# Learned estimates of DFT results for materials that may not exist (not simulated directly)

Crystal, Space group, Method, Result
InSeTe, No. 62, ML-HSE06, estimated band gap 0.95 eV
monolayer SnSe on Au(100), -, ML-r2SCAN+rVV10, unrelaxed work of separation 1.02 J/m²